Estimated by a model fitted to DFT

| Formula | Method | Remark | Result |
|---|---|---|---|
| rhombohedral CuGaO2 (01-12) on orthorhombic CaNb2O4 (100) | estimated r2SCAN+rVV10 | - | ideal work of separation (W_sep) 1.26 J m⁻² |
| monoclinic TaSe3 (001) on tetragonal CuAu (101) | estimated r2SCAN+rVV10 | - | ideal work of separation (W_sep) 1.03 J m⁻² |
| Im-3m V(111) on P63mc ZnS(10-10) [4H polytype] | estimated r2SCAN+rVV10 | this method failed a lab check: work of separation | ideal work of separation (W_sep) 2.47 J m⁻² |
| cubic TiTc (110) on cubic Li3NbO4 (110) | estimated r2SCAN+rVV10 | this method failed a lab check: work of separation | ideal work of separation (W_sep) 1.12 J m⁻² |
| orthorhombic MoGe2 (001) on hexagonal ZnO (10-10) | estimated r2SCAN+rVV10 | this method failed a lab check: work of separation | ideal work of separation (W_sep) 1.64 J m⁻² |
| W (110)/C49-type TiSi2 (001) stack | estimated r2SCAN+rVV10 | this method has passed no lab check, and failed one on pairs that react | separation work 4.26 J m⁻² |
| Pnma Ru4Si3(001) on Cmce KO(110) | estimated r2SCAN+rVV10 | this method failed a lab check: work of separation | ideal work of separation (W_sep) 2.09 J m⁻² |
| hexagonal HfB2 (11-20) on cubic Rb2SnCl6 (100) | estimated r2SCAN+rVV10 | this method failed a lab check: work of separation | ideal work of separation (W_sep) 0.53 J m⁻² |